Machine-learning estimates, not calculations

film of Ti (101̄0) on CaTe (100) by ML-estimated r²SCAN+rVV10 (remark: this method failed a lab check: work of separation) -> interfacial work of separation 1.5 J/m2
film of IrGe₄ (0001) on AgAlTe₂ (103) by ML-estimated r²SCAN+rVV10 (remark: this method failed a lab check: work of separation) -> interfacial work of separation 1.2 J/m2
film of AlN (112̄0) on CsS (101) by ML-estimated r²SCAN+rVV10 -> interfacial work of separation 0.6 J/m2
Pbam Ru5Si3(100) on Cmcm CaAg(010) by ML-estimated r²SCAN+rVV10 -> interfacial work of separation 2.8 J/m2
I41/a CaWO4(001) on I41/a SrWO4(001) by ML-estimated r²SCAN+rVV10 -> interfacial work of separation 1.5 J/m2
Pd (001) on a Cu₂O (111) substrate by ML-estimated r²SCAN+rVV10 (remark: this method failed a lab check: a work of adhesion's change between two substrates) -> interfacial work of separation 2.2 J/m2
film of Ti₅Si₄ (001) on Nb₄AlC₃ (0001) by ML-estimated r²SCAN+rVV10 -> interfacial work of separation 3.9 J/m2
film of Mg₂Si (110) on MgRh₂O₄ (110) by ML-estimated r²SCAN+rVV10 -> interfacial work of separation 3.7 J/m2
film of AlNbO₄ (110) on TaRuSb (110) by ML-estimated r²SCAN+rVV10 -> interfacial work of separation 1.7 J/m2
film of CoPt (001) on LaRhO₃ (100) by ML-estimated r²SCAN+rVV10 (remark: this method failed a lab check: work of separation) -> interfacial work of separation 3.1 J/m2
film of NbSi₂ (0001) on CuAu₃ (111) by ML-estimated r²SCAN+rVV10 -> interfacial work of separation 2.9 J/m2
P42/mnm IrO2(100) on Pm-3m MgAu(110) by ML-estimated r²SCAN+rVV10 -> interfacial work of separation 3.4 J/m2
Zr (0001) on a TiB (101) substrate by ML-estimated r²SCAN+rVV10 (remark: this method has passed no lab check, and failed one on pairs that react) -> interfacial work of separation 4.8 J/m2
film of BaSnO₃ (100) on PbTe (100) by ML-estimated r²SCAN+rVV10 -> interfacial work of separation 0.8 J/m2
film of Cr₃C₂ (001) on Ni₃Si (100) by ML-estimated r²SCAN+rVV10 -> interfacial work of separation 5.2 J/m2
film of HfMo₂ (111) on BeO (0001)B by ML-estimated r²SCAN+rVV10 (remark: this method failed a lab check: work of separation) -> interfacial work of separation 2.9 J/m2